# A fitted model's guesses for possibly hypothetical materials (not calculations)

Q: What does an ML model of the study of a defect (r2SCAN, against HSE06's band edges) give for an arsenic-on-phosphorus substitution (As_P) in orthorhombic MgP2 in Pna21 (remark: further charges may be stable)?
A: The defect's formation energy in mid-gap, under the growth that favours it is 0.2 eV.

Q: What does an ML model of the study of a defect (r2SCAN+rVV10, against HSE06's band edges) give for interstitial hydrogen (H_i) in orthorhombic Be2PoTe in Pmc21 (remark: further charges may be stable)?
A: The defect's formation energy in mid-gap, under the growth that favours it is 1.2 eV.

Q: What does ML-r2SCAN+rVV10 with HSE06 band edges give for a magnesium-on-gallium substitution (Mg_Ga) in tetragonal AsCuGa2Te2 in I-4m2 (at the allowed chemical potentials that minimize its formation energy) (remark: further charges may be stable)?
A: The formation energy with Fermi level in mid gap is 0.4 eV.

Task: estimate the ML-r2SCAN+rVV10 with HSE06 band edges result for a fluorine-on-sulfur substitution (F_S) in orthorhombic bismuth sulfide (Bi2S3) in Pnma (at the allowed chemical potentials that minimize its formation energy) (remark: further charges may be stable).
Answer: formation energy with Fermi level in mid gap -0.1 eV